Estimates for ideal, clean interfaces

Within ML-estimated r²SCAN+rVV10, cubic Au(111) covered by hexagonal ZrNi3(10-10) is found to have a work of separation of 3.3 J/m².